Estimates, from a fitted model

# ML-estimated thermal conductivity [W/(m K)]; ML-estimated mean atomic volume [Å^3]
RbTe2Bi = 0.68 38.0
Si3NiSb4 = 6.2 24.1
CaCdS2O6 = 1.69 14.18
Pt2Bi2AgInO9 = 1.69 13.42
EuCO3 (R-3c) = 3.08 13.24
CaCS3 = 1.62 20.8
HfNa24Si3Te20 = 0.68 31.2
Lu2Yb2Er2Ge6O21 = 3.58 13.03
Sr2GeF8 = 1.62 13.59
Al0.9Ga0.1N = 27.7 10.56
Ho1.9Ni0.1O3 = 5.4 14.43
Pb2RbCl5 = 0.472 28.5
B2Se2.85S0.15 = 4.02 21.5
K0.92Bi1.08O3 = 2.91 16.85
ZnFe1.99Cr0.01O4 = 7.4 10.64
Tl3AgTe1.92S0.08 = 0.303 29.9
KBi0.98In0.02Te2 = 0.64 36.3
WY2N4 (Fddd) = 7.6 15.03
Hf8GeC7 = 26.7 13.33
Ir2Ga2Na = 21.3 17.18
NiScAs = 5.4 15.41
LiSe = 1.60 19.82
Bi3Sr4B3O13 = 1.35 14.24
ZnSiSb1.96As0.04 = 8.8 26.9
ZnSeO2 (R-3m) = 2.45 14.68
MgO6N2 = 3.21 12.01
Sc0.94Yb0.06BO3 = 15.4 10.26
NiTlY = 10.1 20.3
NiTeAs = 22.8 18.66
SmGa3La4O12 = 2.38 14.10
Cu3NbS2.05Se1.95 = 2.93 21.3
Lu2Yb2Pr2Ge6O21 = 3.20 13.42